Estimated by a model fitted to DFT

[surrogate hybrid DFT (HSE06)] m-HfO₂, Cr–Y complex (Crᵢ–Y_Hf) (remark: shallow levels aren't counted): transition level below conduction band (0/-1) = 1.66 eV